Estimates, from a fitted model

ML-estimated volume per atom [Å³]:
VH10Ag2S2O12F6, 11.04
Na6OCl4, 20.6
Rb9C6ClO4, 24.5
CsPr4H2N3O4, 15.90
Li3P2BiO8, 11.64
BaLa0.7Nd0.3FeCuO5.49, 12.74
Sn2Co5P3 (Pbca), 13.32
Zr2ScSb, 22.7